Within ML-r²SCAN, Ta$_{3}$HfC$_{2}$As$_{2}$ (space group P3m1) is found to have a shear modulus of 141 GPa.